Approximate values: calculated results with some random noise added.

Approximate HSE06 puts the E(solute at interface) − E(solute in bulk Si<sub>0.25</sub>Ge<sub>0.75</sub>) for Ge on (001)-oriented Si<sub>0.25</sub>Ge<sub>0.75</sub> with Se occupying Ge or Si lattice sites at the interface (1.59 x 10^14 cm^-2) (remark: the alloy is an ordered stand-in) at about -0.03 eV.
Density functional theory with approximate r2SCAN puts the E(solute at interface) − E(solute in bulk AlAs) for In in place of Al or Ga at the interface of AlAs on GaAs(001) (0.78×10¹⁴ per cm²) at about 0.0 eV.
For the E<sub>b</sub> (neutral defects, isolated defects minus complex) for a nearest-neighbor C<sub>S</sub>–Ta<sub>Mo</sub> pair in 2H-MoS<sub>2</sub>, the approximate HSE06 value is about 0.65 eV.
Our approximate HSE06 estimate of the migration barrier along [0 1 0] for vanadium interstitial migration in Al<sub>2</sub>O<sub>3</sub> (C2/m, θ-phase, charge state +3, unpaired electrons: 2) is 0.48 eV.
For Hf migration by the vacancy mechanism in AlN (P63mc, wurtzite, on Al's site, paired with a vacancy of Al, charge -2), approximate HSE06 gives the energy barrier for three-dimensional migration as 3.34 eV.
Turning to the sodium arsenide (0001)/antimony telluride (0001) interface, the approximate r2SCAN+rVV10 with HSE06 band edges valence band step from Sb<sub>2</sub>Te<sub>3</sub> to Na<sub>3</sub>As amounts to about 0.5 eV.
Applied to substitutional In on Ge or Si sites at the Ge/Si(111) interface (1.95 x 10^14 cm^-2), approximate HSE06 gives the energy with respect to the main interfacial site when replacing Si in the silicon interior as 0.4 eV.
The predicted E<sub>b</sub> (neutral defects, isolated defects minus complex) for a nearest-neighbor B<sub>Si</sub>–F<sub>O</sub> pair in zircon-type HfSiO<sub>4</sub>, using approximate HSE06, is 7.16 eV.
The approximate r2SCAN+rVV10 with HSE06 band edges result for the Schottky barrier Φ<sub>n</sub> of Pd(001) on Sn-ended CaSnO3(010) (orthorhombic perovskite structure) is about 2.1 eV.
For the Zr<sub>2</sub>N<sub>2</sub>S(0001)/silica(101) (P4<sub>1</sub>2<sub>1</sub>2) interface, approximate r2SCAN+rVV10 with HSE06 band edges gives the conduction band step from SiO<sub>2</sub> to Zr<sub>2</sub>N<sub>2</sub>S as -2.95 eV.
Method: approximate r2SCAN; property: upper limit of the migration energy for three-dimensional diffusion; structure: silver interstitial migration in GeO<sub>2</sub> (P4<sub>2</sub>/mnm, rutile, charge state +1); value: about 1.98 eV.
Note on dicobalt silicide (001)/cubic cadmium selenide (110) (remark: this method failed a lab check: work of separation): ideal work of separation with approximate r2SCAN+rVV10 is 1.65 J m⁻².
Entry for Al on Hf's site next to Ta on Hf's site in HfO2 (Pca21): approximate r2SCAN charge-state transition level (+1/0) referenced to the VBM = about 0.55 eV.
Density functional theory with approximate r2SCAN puts the energy of an interstitial at the interface relative to the main interface site for the Ge/Si(111) heterojunction with Cl incorporated interstitially at the interface (1.95 x 10^14 cm^-2) (remark: another sort of site lies lower) at about 0.0 eV.
Note that the approximate r2SCAN charge-state transition level (0/-1) referenced to the VBM for a nearest-neighbor V<sub>Hf</sub>–H<sub>i</sub> pair in polar orthorhombic HfO<sub>2</sub> (Pca2<sub>1</sub>) (remark: the host may rearrange around v_Hf–H_i(0)) is about 0.92 eV.
Q: What is the approximate r2SCAN change in ΔE<sub>v</sub> and ΔE<sub>c</sub> (GaAs − Ge) for substitutional Sn on the Ge site at the GaAs/Ge(110) interface (1.46 x 10^14 cm^-2)? A: about 0.0 eV.
The migration energy barrier E<sub>m</sub> parallel to the (0 0 1) plane obtained with approximate r2SCAN for Cl migration by the interstitial mechanism in WS2 (P63/mmc, bulk 2H, charge +1) is 0.30 eV.
